Estimates for ideal, clean interfaces

Within ML-predicted r²SCAN+rVV10, Pt (111) deposited on HfSi (210) (remark: this method has passed no lab check, and failed one on pairs that react) is found to have an ideal work of separation of 4.78 J/m2.
Within ML-predicted r²SCAN+rVV10, Fm-3m Cu(100) on Fd-3m MgCu2(111) is found to have an ideal work of separation of 3.24 J/m2.
the TaSb2 (10-1)/MgWO4 (110) interface was studied in ML-predicted r²SCAN+rVV10 (remark: this method failed a lab check: work of separation), where its ideal work of separation equals 0.49 J/m2.
the Ru (0001)/NbIr3 (110) interface was studied in ML-predicted r²SCAN+rVV10, where its ideal work of separation equals 5.07 J/m2.
Within ML-predicted r²SCAN+rVV10, the MgAg (111)/GaP (111)B interface (remark: this method failed a lab check: work of separation) is found to have an ideal work of separation of 1.99 J/m2.
Within ML-predicted r²SCAN+rVV10, the Mo2N (101)/KCl (100) interface (remark: this method failed a lab check: work of separation) is found to have an ideal work of separation of 0.79 J/m2.
the Al (111)/NaBiO3 (0001) interface was studied in ML-predicted r²SCAN+rVV10 (remark: this method failed a lab check: work of separation), where its ideal work of separation equals 5.94 J/m2.
Pbam Pb3O4(110) on F-43m ZnTe(110) was studied in ML-predicted r²SCAN+rVV10, where its ideal work of separation equals 0.32 J/m2.
the TaSb2 (10-1)/Tm (0001) interface was studied in ML-predicted r²SCAN+rVV10, where its ideal work of separation equals 2.52 J/m2.
Within ML-predicted r²SCAN+rVV10, the TiSi2 (111) (Fddd)/TmAu (100) interface is found to have an ideal work of separation of 2.9 J/m2.
Within ML-predicted r²SCAN+rVV10, the ZrPtGe (100)/ScPd3 (110) interface is found to have an ideal work of separation of 3.9 J/m2.
Pm-3m ThTe(100) on Pm-3m TmTl(111) was studied in ML-predicted r²SCAN+rVV10, where its ideal work of separation equals 2.36 J/m2.
Within ML-predicted r²SCAN+rVV10, the Mn2Au (001)/Ca2SiO4 (100) interface (remark: this method failed a lab check: work of separation) is found to have an ideal work of separation of 1.04 J/m2.
the Zr5Al3C (0001)/Ir (111) interface was studied in ML-predicted r²SCAN+rVV10, where its ideal work of separation equals 5.08 J/m2.
Fm-3m Pb(100) on P4/nmm Bi2OS2(001) was studied in ML-predicted r²SCAN+rVV10 (remark: this method failed a lab check: work of separation), where its ideal work of separation equals 0.42 J/m2.
Within ML-predicted r²SCAN+rVV10, the TiSi2 (010) (Cmcm)/NaF (100) interface (remark: this method failed a lab check: work of separation) is found to have an ideal work of separation of 0.57 J/m2.